Neural-network predictions for materials that may not exist (not first-principles results)

Cu2HgSiTe4 (I-42m), neutral Cu vacancy (V_Cu), Cu-rich / ML-r2SCAN+rVV10 / formation energy 0.0 eV
SrCu16Be7SnGe7Te32 (P-42m) / ML-r2SCANh / ΔEf -0.3 eV per atom